Approximate values from a learned model (not first-principles results)

* PbTiO3–PbHfO3 heterointerface, strained to KNbO3 (001): an ML model of a dielectric-dependent hybrid + spin-orbit coupling (remark: this method failed a lab check) valence band offset ΔEv (positive if lower in PbHfO3) 0.33 eV
* Ba0.5Sr0.5Ti0.5Ge0.5O3–BaGe0.5Sn0.5O3 heterointerface, strained to SrTiO3 (001): an ML model of a dielectric-dependent hybrid + spin-orbit coupling (remark: this method failed a lab check) valence band offset ΔEv (positive if lower in BaSn0.5Ge0.5O3) 0.29 eV
* PbTiO3/Na0.5Ag0.5TaO3 on CaZrO3(001): an ML model of a dielectric-dependent hybrid + spin-orbit coupling (remark: this method failed a lab check) valence band offset ΔEv (positive if lower in Na0.5Ag0.5TaO3) 0.72 eV
* Pb0.5Ba0.5HfO3–SrHf0.5Zr0.5O3 heterointerface, strained to PbZr0.75Sn0.25O3 (001): an ML model of a dielectric-dependent hybrid + spin-orbit coupling (remark: this method failed a lab check) valence band offset ΔEv (positive if lower in SrZr0.5Hf0.5O3) 0.85 eV
* LaSc0.75Ga0.25O3–LaScO3 heterointerface, strained to CaHf0.25Sn0.75O3 (001): an ML model of a dielectric-dependent hybrid + spin-orbit coupling (remark: this method failed a lab check) valence band offset ΔEv (positive if lower in LaScO3) -0.02 eV
* LaInO3–PbTiO3 heterointerface, strained to Sr0.5Pb0.5SnO3 (001): an ML model of a dielectric-dependent hybrid + spin-orbit coupling (remark: this method failed a lab check) valence band offset ΔEv (positive if lower in PbTiO3) -0.93 eV
* KTa0.75Nb0.25O3/YLuO3 on Ba0.5Sr0.5HfO3(001): an ML model of a dielectric-dependent hybrid + spin-orbit coupling (remark: this method failed a lab check) valence band offset ΔEv (positive if lower in YLuO3) -0.03 eV
* β-Ga1.75In0.25O3–β-In0.5Al1.5O3 heterointerface, strained to β-Ga2O3 (001): an ML model of a dielectric-dependent hybrid + spin-orbit coupling (remark: this method failed a lab check) valence band offset ΔEv (positive if lower in β-Al1.5In0.5O3) 0.28 eV
* β-Al0.75Ga1.25O3/β-Al1.25Ga0.75O3 on β-AlIn0.25Ga0.75O3(001): an ML model of a dielectric-dependent hybrid + spin-orbit coupling (remark: this method failed a lab check) valence band offset ΔEv (positive if lower in β-Al1.25Ga0.75O3) 0.14 eV
* PbGe0.5Hf0.5O3–CaTiO3 heterointerface, strained to BaTi0.5Ge0.5O3 (001): an ML model of a dielectric-dependent hybrid + spin-orbit coupling (remark: this method failed a lab check) valence band offset ΔEv (positive if lower in CaTiO3) 0.71 eV
* BiGaO3/La0.5Y0.5ScO3 on NdScO3(001): an ML model of a dielectric-dependent hybrid + spin-orbit coupling (remark: this method failed a lab check) valence band offset ΔEv (positive if lower in La0.5Y0.5ScO3) 0.95 eV
* LaSc0.75In0.25O3/Sr0.5Ca0.5ZrO3 on PbHf0.25Sn0.75O3(001): an ML model of a dielectric-dependent hybrid + spin-orbit coupling (remark: this method failed a lab check) valence band offset ΔEv (positive if lower in Sr0.5Ca0.5ZrO3) 0.54 eV